Within an ML model of the study of adsorption in HSE06+D4 (starting from r2SCAN's structures), the (102̄) surface of PuRbP₂S₇ [No. 14] is found to have an adsorption energy E_ads of CO calculated using HSE06 with the D4 dispersion correction of -0.32 eV.
Within ML-r2SCAN, Ca₃As₂O₈ [No. 166] (for T = 300 K) is found to have an isotopically pure κph of 1.59 W/(m K).
Within ML-r2SCAN+rVV10, the (131) surface of Ca₂Sr₃BaF₁₂ [No. 5] is found to have an IP of 7.63 eV.
Within ML-r2SCAN, HfSi on AlN(0001) is found to have an interface energy of 2.26 J/m2.
molybdenum trioxide (100) with a platinum (001) overlayer was studied in ML-r2SCAN+rVV10 with HSE06 band edges, where its barrier height ΦBn equals 0.39 eV.
Within ML-PBEsol, the (100) surface of Zr₉Mg₂C₅N₇ [No. 71] is found to have a work function of 3.66 eV.
Al₂CaAs₂ [No. 166] was studied in ML-HSE06, where its estimated band-gap energy equals 0.56 eV.
Fm-3m NaBr(110) on Fm-3m LaN(100) was studied in ML-r2SCAN+rVV10 with HSE06 band edges, where its Ev(NaBr) - Ev(LaN) equals -3.08 eV.